{"compound": "Ti2Pd/Si(110) stack, with segregated Te", "method": "ML-r2SCAN", "energy per unit interface area [J/m^2]": 0.25}
{"compound": "RuB2/AlP(110) stack", "method": "ML-r2SCAN", "energy per unit interface area [J/m^2]": 1.49}
{"compound": "ScPt3 on ZnTe(110)", "method": "ML-r2SCAN", "energy per unit interface area [J/m^2]": 0.76}
{"compound": "IrGa/CdSe(0001) stack", "method": "ML-r2SCAN", "energy per unit interface area [J/m^2]": 0.69}
{"compound": "HfSi2/InGaAs2(110) stack", "method": "ML-r2SCAN", "energy per unit interface area [J/m^2]": 0.55}
{"compound": "V3Si/H-terminated diamond(001) stack", "method": "ML-r2SCAN", "energy per unit interface area [J/m^2]": 2.56}
{"compound": "Y3Si5 on 4H-SiC(000-1)", "method": "ML-r2SCAN", "energy per unit interface area [J/m^2]": 1.61}
{"compound": "V/ZnTe(001) stack", "method": "ML-r2SCAN", "energy per unit interface area [J/m^2]": 0.85}
{"compound": "YTe/Ge(111) stack", "method": "ML-r2SCAN", "energy per unit interface area [J/m^2]": 0.01}
{"compound": "Pt3In on CdS(10-10)", "method": "ML-r2SCAN", "energy per unit interface area [J/m^2]": 0.81}
{"compound": "V2B3/InGaAs2(001) stack", "method": "ML-r2SCAN", "energy per unit interface area [J/m^2]": 1.90}
{"compound": "HfGa3/ZnSe(110) stack", "method": "ML-r2SCAN", "energy per unit interface area [J/m^2]": 0.80}
{"compound": "VPd2/GaN(0001) stack", "method": "ML-r2SCAN", "energy per unit interface area [J/m^2]": 1.42}
{"compound": "YNi3/Si(110) stack, with segregated S", "method": "ML-r2SCAN", "energy per unit interface area [J/m^2]": -0.74}
{"compound": "VPd2/N-terminated diamond(111) stack", "method": "ML-r2SCAN", "energy per unit interface area [J/m^2]": 4.50}
{"compound": "SrVO3 on SiGe(001)", "method": "ML-r2SCAN", "energy per unit interface area [J/m^2]": -1.22}
{"compound": "HfB2/InGaP2(110) stack", "method": "ML-r2SCAN", "energy per unit interface area [J/m^2]": 1.61}
{"compound": "TiGa3/GaSb(110) stack", "method": "ML-r2SCAN", "energy per unit interface area [J/m^2]": 1.09}
{"compound": "ErPt3 on 6H-SiC(0001)", "method": "ML-r2SCAN", "energy per unit interface area [J/m^2]": 1.13}
{"compound": "V2AlC/CdZnTe2(001) stack", "method": "ML-r2SCAN", "energy per unit interface area [J/m^2]": 0.77}
{"compound": "CoSi2/F-terminated diamond(111) stack", "method": "ML-r2SCAN", "energy per unit interface area [J/m^2]": -3.77}
{"compound": "Cu2Sb/GaAs(110) stack", "method": "ML-r2SCAN", "energy per unit interface area [J/m^2]": 0.71}
{"compound": "Ag3In/InAlAs2(001) stack", "method": "ML-r2SCAN", "energy per unit interface area [J/m^2]": 0.65}
{"compound": "TaPt3/AlN(000-1) stack", "method": "ML-r2SCAN", "energy per unit interface area [J/m^2]": 2.20}